These calculated values have been blurred a little, so none is exact.

In approximate r2SCAN, the binding energy of the complex for N_O (q = +1) + Zr_Ga (q = +1) → (N_O-Zr_Ga) (q = +2) (positive = bound) associated with N_O-Zr_Ga in β-gallium oxide is -0.71 eV.
With the approximate HSE06 functional, the binding energy of the complex for Fermi level at the conduction band minimum (positive = bound) for Ga on Si's site next to Mg on Si's site in α-quartz SiO2 (P3221) (remark: Ga_Si–Mg_Si(-3) may not be converged) works out to -2.18 eV.
The Ec(Si) - Ec(Si0.6875Ge0.28125Sn0.03125) obtained with approximate HSE06+SOC for a Si0.6875Ge0.28125Sn0.03125/Si heterostructure on Si0.75Ge0.25(001) is -0.22 eV.
For reference, the approximate r2SCAN lowest energy found at a separation of 3.73 Å relative to the nearest-neighbor pair (charge state -1) for F_O-Mg_Hf in baddeleyite-type hafnium oxide is 0.78 eV.
We consider Ag on Zn's site next to a vacancy of Zn in zinc-blende ZnS (F-43m) (remark: the host may rearrange around Ag_Zn–v_Zn(0); Ag_Zn–v_Zn can rearrange into a lower defect), for which the approximate HSE06 trap depth Ec − Et (−1/0) is about 2.83 eV.
With exchange and correlation described by approximate HSE06, the segregation energy E_seg from the Si0.5Ge0.5 interior for interstitial chlorine at the interface of Si0.5Ge0.5 grown on (001)-oriented germanium (1.55×10¹⁴ per cm²) (remark: the alloy is an ordered stand-in) is about 0.04 eV.
With the approximate HSE06 functional, the metastable trap depth Ec − Et (+3/+4) for C on N's site next to Zn on Ga's site in wurtzite GaN (P63mc) works out to 2.3 eV.
Checked the approximate r2SCAN band offset shift (In0.25Ga0.75N − GaN) for substitutional B on the Ga or In site at the In0.25Ga0.75N/GaN(0001) heterointerface (0.71×10¹⁴ per cm²) and got about 0.07 eV.
We report the approximate PBE0 binding energy of the complex for Li_Zn (q = -1) + S_O (q = 0) → (Li_Zn-S_O) (q = -1) (positive = bound) for Li on Zn's site next to S on O's site in wurtzite ZnO (P63mc) (remark: Li_Zn probably holds its hole too weakly here) as 0.0 eV.
The entry for interstitial argon (Ar_i) diffusion in tetragonal strontium titanate (net charge 0) records the approximate r2SCAN upper bound on the 3D migration barrier as about 1.46 eV.
With exchange and correlation described by approximate HSE06+SOC, the Ec(Hg0.125Zn0.875Se) - Ec(Hg0.0625Zn0.9375S0.3125Se0.6875) for a Hg0.0625Zn0.9375S0.3125Se0.6875/HgxZn1−xSe (x = 0.125) heterostructure on GaAs(001) is -0.1 eV.
Q: What is the approximate r2SCAN+rVV10 interface separation energy for CsCl-type PrMg(100) on top of t-ZrO2(001) (remark: this method failed a lab check: work of separation)? A: about 1.75 J m-2.
The segregation energy relative to the bulk for As substituting for Si in plane 5 (site 8, 4 Si neighbors) at the a-Ti0.50Si0.50/Si interface, wide sample 1, according to approximate HSE06+SOC, is about -0.14 eV.
Applied to lead occupying germanium or silicon sites at the interface of silicon grown on (001)-oriented Si0.75Ge0.25 (1.66×10¹⁴ per cm²) (remark: the alloy is an ordered stand-in), approximate HSE06 gives the E(solute in Si) − E(solute in Si0.75Ge0.25) as 0.05 eV.
In approximate HSE06, the energy of the Si-site substitutional defect in the first atomic layer on the Si0.5Ge0.5 side, relative to the primary interface site associated with N_Ge or N_Si at the Si0.5Ge0.5/Si(001) interface (1.69×10¹⁴ per cm²) (remark: another sort of site lies lower; the alloy is an ordered stand-in) is 0.00 eV.
In this work, the band offset shift (In0.25Ga0.75N − GaN) for Cl as an interstitial at the interface of In0.25Ga0.75N on GaN(0001) (2.85×10¹⁴ per cm²) at the approximate r2SCAN level is 1.0 eV.
